| Compound | Functional | Remark | Predicted Tauc gap [eV] |
|---|---|---|---|
| amorphous Sn81Ba19 oxide | ML-r2SCAN with HSE06's shift | a learned potential made the glass; this method failed a lab check | 2.60 |
| amorphous Ga97W3 oxide | ML-r2SCAN with HSE06's shift | a learned potential made the glass; this method failed a lab check | 3.55 |
| a-Si–Mg–O (29.6 at.% Si, 5.6 at.% Mg and 64.8 at.% O) | ML-r2SCAN with HSE06's shift | a learned potential made the glass; this method failed a lab check | 6.84 |
| a-Ti–La–O (27.3 at.% Ti, 7.3 at.% La and 65.5 at.% O) | ML-r2SCAN with HSE06's shift | a learned potential made the glass; this method failed a lab check | 4.18 |
| amorphous Pt83Sc17 oxynitride with 48% N | ML-r2SCAN with HSE06's shift | a learned potential made the glass; this method failed a lab check | 2.76 |
| a-AsSbSe (atomic ratio As:Sb:Se = 24:34:42) | ML-r2SCAN with HSE06's shift | a learned potential made the glass; this method failed a lab check | 0.97 |
| a-Sr–Y–O (37.5 at.% Sr, 10 at.% Y and 52.5 at.% O) | ML-r2SCAN with HSE06's shift | a learned potential made the glass; this method failed a lab check | 3.97 |
| amorphous Si73Al16Ti11 oxide | ML-r2SCAN with HSE06's shift | a learned potential made the glass; this method failed a lab check | 4.70 |